## bilayer TiTeS
ML-r2SCAN+rVV10 results
remark: this method failed a lab check
work of adhesion: 0.319 J m⁻²

## stack of two LuBiSe3 monolayers
ML-r2SCAN+rVV10 results
remark: this method failed a lab check
work of adhesion: 0.282 J m⁻²